Machine-learning estimates, not calculations

Pbcn AlTaO4(010) covered by Fm-3m LaBi(100) | surrogate r²SCAN+rVV10 (remark: this method failed a lab check: work of separation) | work of separation 1.59 J/m²
Fm-3m SrTe(100) covered by I4/mmm TiAl3(112) | surrogate r²SCAN+rVV10 (remark: this method failed a lab check: work of separation) | work of separation 0.7 J/m²